Approximate values: calculated results with some random noise added.

Note on F incorporated on the O sublattice neighboring a vacant Sc site in cubic Sc2O3: metastable E(-2/-1) - E_VBM with approximate DFT-HSE06 is about 1.22 eV.
Note on a substitutional Pt atom neighboring an O interstitial in Si: Eb (> 0 is attractive) for neutral pair from neutral constituents with approximate DFT-HSE06 is about 0.17 eV.
If you need the diffusion barrier in the (0 0 1) plane (upper limit) for diffusion of interstitial F in θ-Al2O3 (C2/m, no. 12, q = -1), approximate DFT-r2SCAN gives 1.77 eV.
With exchange and correlation described by approximate DFT-r2SCAN, the lowest obtained energy ΔE_min at 4.65 Å defect spacing and charge +1, measured from the closest-pair configuration for Sr incorporated on the La sublattice neighboring a vacant O site in rhombohedral LaAlO3 (R-3c, no. 167) is about 0.01 eV.
The approximate r²SCAN+rVV10 with HSE06 band edges value of the hole barrier from InAs into Na3P for a film of cubic indium arsenide (110) on hexagonal sodium phosphide (0001) is 0.00 eV.
